compound	functional	remark	work of separation [J/m^2]
niobium monoxide (100)/aluminum nitride (10-10) junction	ML-r²SCAN+rVV10	this method failed a lab check	2.77